# Values estimated by a neural network for materials that may not exist

non-crystalline Al2O3–MgO–SiO2–Y2O3 (24.8 mol% Al2O3, 38.9 mol% MgO, 26.8 mol% SiO2, 9.4 mol% Y2O3); ML-r2SCAN+rVV10 (remark: a learned potential made the glass); average coordination number of the cations: 4.74
amorphous Sb63Ga37 oxide; ML-r2SCAN+rVV10 (remark: a learned potential made the glass); average coordination number of the cations: 5.08